According to ML-r²SCAN, SrN2 in I4/mmm has a mean linear thermal expansion at 300 K of 18.4 ppm/K. At the ML-r²SCAN level, YMg3Ti2Mn6Ge2Pt6 in P3m1, trigonal shows a mean linear thermal expansion at 300 K of 11.2 ppm/K. At the ML-r2SCAN, quasi-harmonic to first order level, Ba19Y2Mn6O28 in P4/mmm, tetragonal shows a mean linear thermal expansion at 300 K by r2SCAN of 12.7 10⁻⁶/K. At the ML-r2SCAN, quasi-harmonic to first order level, Co2SiNi2Sn in Cm, monoclinic shows a mean linear thermal expansion at 300 K by r2SCAN of 12.7 10⁻⁶/K. At the ML-r2SCAN, quasi-harmonic to first order level, WMoC in Pca21 shows a mean linear thermal expansion at 300 K by r2SCAN of 5.1 10⁻⁶/K. According to ML-r²SCAN, Pd2FeAs in Fm-3m has a mean linear thermal expansion at 300 K of 18.4 ppm/K. According to ML-r2SCAN, quasi-harmonic to first order, Mo36N19 in Cm, monoclinic has a mean linear thermal expansion at 300 K by r2SCAN of 5.7 10⁻⁶/K. At the ML-r2SCAN, quasi-harmonic to first order level, CaMn2 in Fd-3m shows a mean linear thermal expansion at 300 K by r2SCAN of 18.5 10⁻⁶/K. At the ML-r2SCAN, quasi-harmonic to first order level, Ca3YSn4 in P4/mmm, tetragonal shows a mean linear thermal expansion at 300 K by r2SCAN of 17.4 10⁻⁶/K. According to ML-r2SCAN+rVV10, quasi-harmonic to first order, KICl2 in Pnma, orthorhombic has a mean linear thermal expansion at 300 K by r2SCAN of 36.4 10⁻⁶/K. According to ML-r²SCAN, BiMoO4 in I-4m2, tetragonal has a mean linear thermal expansion at 300 K of 5.4 ppm/K. At the ML-r²SCAN level, BaZn4O5 in I-4, tetragonal shows a mean linear thermal expansion at 300 K of 6.1 ppm/K.